crystal & space group & case & method & remark & result \\
\hline
Al & - & isolated Ga solute atom & ML-r2SCAN meta-GGA & - & dissolution energy from the elemental solute 0.30 eV \\
Sn3InCa3 & P-1, No. 2 & (212) surface plane & ML-r2SCAN+rVV10 & - & work function φ 3.70 eV \\
Ba11(CN2)2N6 & P42/mnm & - & ML-HSE06 hybrid DFT & - & predicted energy gap 1.25 eV \\
Na3K3ClF7 & C2/c, No. 15 & - & ML-r2SCAN meta-GGA & - & CBM effective mass 4.8 m0 \\
ScNiSi/AlGaN2 (10-10) interface & - & - & ML-r2SCAN meta-GGA & - & interface energy per unit area 0.83 J/m2 \\
Pd4Li3Sr3Ba9S & Pnma, No. 62 & (001) surface plane & ML-r2SCAN meta-GGA & - & work function φ 2.31 eV \\
Ga4Fe12Ni21F3 & R-3m & - & ML-HSE06 hybrid DFT & - & predicted energy gap 0.00 eV \\
Rh2MgSi & P42/n, No. 86 & (211) surface plane & ML-r2SCAN meta-GGA & - & surface energy 1.67 J/m2 \\
Ca9Mg3Sn2Pd4 & R-3m & - & ML-r2SCAN meta-GGA & - & bulk elastic modulus 40.6 GPa \\
VH2 (111) [Fm-3m] on ZnS (100) [F-43m] & - & - & ML-r2SCAN+rVV10 with HSE06 band edges & this method failed a lab check & n-type Schottky barrier 1.82 eV \\
BaMg2Sb2 (0001) [P-3m1] on ZnO (10-10) [P63mc], lattice match 4 & - & - & ML-r2SCAN+rVV10 with HSE06 band edges & - & valence-band offset (BaMg2Sb2 minus ZnO) 2.32 eV \\
NiGa2Sb2O9 & Cmc21 & (010) surface & ML-r2SCAN+rVV10 & - & surface energy 1.25 J/m2 \\
VPm4La2P2N9 & Immm, No. 71 & (112) surface plane & ML-r2SCAN meta-GGA & - & energy of adsorption of NH3 (r²SCAN meta-GGA) -1.19 eV \\
Y3AlN4 & R-3m & - & ML-r2SCAN meta-GGA & - & static dielectric constant 47.6 \\
TmHO & P21/c, No. 14 & - & ML-r2SCAN+rVV10 & - & shear modulus 77 GPa \\
Y4Se3S2 & C2/m, No. 12 & - & ML-HSE06 hybrid DFT & - & predicted energy gap 0.00 eV \\
Pd3NiCaO8 & R-3m, No. 166 & (10-110) surface plane & an ML model of the study of adsorption in HSE06+D4 (starting from r2SCAN's structures) & - & adsorption energy of hydrogen from HSE06 with the D4 dispersion correction -2.02 eV \\
InV2TiP2 & P63/mmc, No. 194 & - & ML-r2SCAN meta-GGA & - & shear modulus 77 GPa \\
Mg2Y2RbKCl12 & R3c, No. 161 & - & ML-r2SCAN+U+rVV10 & - & CBM effective mass 5.0 m0 \\
MgO (100) [Fm-3m] on BAsO4 (100) [I-4] & - & - & ML-r2SCAN+rVV10 with HSE06 band edges & - & valence-band offset (MgO minus BAsO4) 4.73 eV \\
1L-MoS2 with an amorphous Fe0.6Ga0.4O1.5 overlayer & - & - & ML-r2SCAN with hybrid band edges & a learned potential made the glass; this method failed a lab check & conduction band offset (CBO, Fe0.6Ga0.4O1.5 relative to MoS2) 0.91 eV \\
ReO3 on Si(111) & - & - & ML-r2SCAN meta-GGA & - & interface energy per unit area -3.71 J/m2 \\
YPd3/Si (111) interface, with C segregated at the interface & - & - & ML-r2SCAN meta-GGA & - & interface energy per unit area 0.34 J/m2 \\
Ag3ZnSi2 & I41/amd, No. 141 & - & ML-r2SCAN, quasi-harmonic to first order & - & average linear CTE at room temperature (r2SCAN) 20.5 ppm/K \\